Compound & Symmetry & Case & Method & Result \\
\hline
CaMoO4(001) [I41/a] on TiO2(110) [P42/mnm] & - & - & ML-r2SCAN+rVV10 with HSE06 band edges & band offset VBM(CaMoO4) − VBM(TiO2) -1.07 eV \\
Mn & Im-3m & dilute V dopant & ML-r2SCAN meta-GGA & ΔH_sol (elemental solute reference) -0.35 eV \\
Pd1 S4 Sm2 & P21 & - & ML-r2SCAN meta-GGA & formation enthalpy -1.82 eV per atom \\
Ti6VSn & P-6m2 & (11-20) surface & ML-r2SCAN meta-GGA & surface energy σ 1.79 J m-2 \\